Estimated by a model fitted to DFT

4H-SiC, Lu_Si with a neighbouring V_Si [-2] by ML-r2SCAN => migration enthalpy 3.62 eV